Predictions of a model fitted to DFT for materials that may not exist.

Task: estimate the ML-r²SCAN result for NaYS2 (R-3m).
Answer: low-frequency dielectric constant 12.3

Task: estimate the ML-r²SCAN result for a solid solution of thallium in copper at a temperature of 750 K.
Answer: ΔG_seg (bulk → GB) -0.73 eV

Task: estimate the ML model of a learned potential result for a-SiS9.
Answer: mass density ρm 1.88 g cm⁻³

Q: What does an ML model of a dielectric-dependent hybrid with spin–orbit coupling give for KNbO3/PbHfO3 on LaScO3(001) (remark: this method failed a lab check)?
A: The valence band discontinuity ΔEv (positive if higher in KNbO3) is -0.60 eV.

Task: estimate the ML-r2SCAN+rVV10 result for K2LiTl3I6 (Pmm2).
Answer: hole effective mass 0.83 m_e

Q: What does ML-r²SCAN give for Tl2SbAsO6 (I41/amd)?
A: The low-frequency dielectric constant is 21.4.

Task: estimate the ML-r²SCAN result for the (113) facet of ordered ScSn0.5Si1.5 (Amm2).
Answer: r2SCAN-calculated hydrogen adsorption energy ΔE_H -0.48 eV

Task: estimate the ML-HSE06 result for Ga3SbS2Se (Pnna).
Answer: predicted VBM–CBM gap 1.60 eV